ML estimates (not first-principles results):

[ML-r²SCAN] strontium ruthenium germanide (SrRuGe₆) [I4̄, No. 82]: ΔE_f = -0.17 eV/atom